Machine-learning estimates, not calculations

| Compound | Symmetry | System | Theory | Remark | Result |
|---|---|---|---|---|---|
| Si-I | - | complex formed by scandium on a lattice site and selenium on a lattice site (Sc_Si–Se_Si) | ML-predicted HSE06 | - | binding energy (positive if they attract) (Fermi level at the valence band's top) 1.52 eV |
| 4H-SiC | - | complex formed by a phosphorus atom occupying a carbon lattice site and interstitial copper (P_C–Cuᵢ) | surrogate HSE06 | shallow levels aren't counted | transition level above valence band (+2/0) 2.13 eV |
| w-AlN | - | complex formed by an yttrium atom occupying an aluminum lattice site and interstitial manganese (Y_Al–Mnᵢ) | ML-HSE06 | shallow levels aren't counted | transition level above valence band (0/-1) 5.35 eV |
| β-Ga₂O₃ | C2/m, No. 12 | complex formed by a lithium atom occupying a gallium lattice site and a phosphorus atom occupying an oxygen lattice site (Li_Ga–P_O) | surrogate HSE06 | shallow levels aren't counted | transition level above valence band (-1/-2) 3.52 eV |
| CaF2 | Fm-3m | As migration by the vacancy mechanism, fluorite-type, on F's site, paired with a vacancy of F, charge -1 | surrogate r2SCAN | - | migration barrier 2.44 eV |
| α-Al₂O₃ | - | complex formed by a germanium atom occupying an aluminum lattice site and interstitial carbon (Ge_Al–Cᵢ) | surrogate HSE06 | - | binding energy (positive if they attract) (Fermi level at the conduction band's bottom) 0.01 eV |
| ZnGaInO₄ | P2/m, No. 10 | complex formed by a rhenium atom occupying a zinc lattice site and a tungsten atom occupying an indium lattice site (Re_Zn–W_In), ordered alloy structure | ML-predicted HSE06 | shallow levels aren't counted | transition level above valence band (+5/+4) 1.36 eV |
| HfO₂ | Pca2₁, No. 29 | complex formed by a lutetium atom occupying a hafnium lattice site and interstitial chromium (Lu_Hf–Crᵢ) | estimated HSE06 | shallow levels aren't counted | transition level below conduction band (+3/+2) 4.66 eV |